Q: What does ML-r2SCAN meta-GGA give for crystalline NbTiN<sub>2</sub> on a HfSiO<sub>4</sub> substrate, with 4.5 interfacial O atoms per nm² (remark: a learned potential made the glass; this method failed a lab check)?
A: The EWF is 5.28 eV.

Q: What does ML-r2SCAN meta-GGA give for LaW on a ZrO<sub>2</sub> substrate (remark: a learned potential made the glass; this method failed a lab check)?
A: The EWF is 3.55 eV.

Task: estimate the ML-r2SCAN meta-GGA result for crystalline W<sub>3</sub>TaC<sub>4</sub> on a HfO<sub>2</sub> substrate (remark: a learned potential made the glass; this method failed a lab check).
Answer: EWF 4.09 eV

Q: What does ML-r2SCAN meta-GGA give for largely disordered IrSc on a ZrO<sub>2</sub> substrate, with 2 interfacial O atoms per nm² (remark: a learned potential made the glass; this method failed a lab check)?
A: The EWF is 3.62 eV.

Task: estimate the ML-r2SCAN meta-GGA result for IrTi on amorphous HfSiO4 (remark: a learned potential made the glass; this method failed a lab check).
Answer: EWF 4.17 eV

Task: estimate the ML-r2SCAN meta-GGA result for Pt<sub>3</sub>Ag on a ZrO<sub>2</sub> substrate (remark: a learned potential made the glass; this method failed a lab check).
Answer: EWF 4.76 eV

Q: What does ML-r2SCAN meta-GGA give for Ta<sub>3</sub>Re on a HfO<sub>2</sub> substrate (remark: a learned potential made the glass; this method failed a lab check)?
A: The EWF is 3.76 eV.

Task: estimate the ML-r2SCAN meta-GGA result for Zr<sub>3</sub>Co on a HfO<sub>2</sub> substrate, with 7 interfacial O atoms per nm² (remark: a learned potential made the glass; this method failed a lab check).
Answer: EWF 3.50 eV

Q: What does ML-r2SCAN meta-GGA give for Mg<sub>3</sub>Ir on a HfSiO<sub>4</sub> substrate, with 7 interfacial O atoms per nm² (remark: a learned potential made the glass; this method failed a lab check)?
A: The EWF is 3.84 eV.

Q: What does ML-r2SCAN meta-GGA give for largely disordered HfRu on an Al<sub>2</sub>O<sub>3</sub> substrate, with 7 interfacial O atoms per nm² (remark: a learned potential made the glass; this method failed a lab check)?
A: The EWF is 4.14 eV.

Q: What does ML-r2SCAN meta-GGA give for Bi3Sr on amorphous SiO2 (remark: a learned potential made the glass; this method failed a lab check)?
A: The EWF is 3.32 eV.

Task: estimate the ML-r2SCAN meta-GGA result for crystalline Nb<sub>3</sub>TiN<sub>4</sub> on an Al<sub>2</sub>O<sub>3</sub> substrate, with 4.5 interfacial O atoms per nm² (remark: a learned potential made the glass; this method failed a lab check).
Answer: EWF 5.33 eV